At the ML-HSE06 + SOC level, the CdS0.0625Se0.9375/CdTe heterojunction, (001) orientation, at the in-plane lattice constant of MgTe (remark: this method failed a lab check) shows an E_c(CdTe) - E_c(CdS0.0625Se0.9375) of 0.7 eV.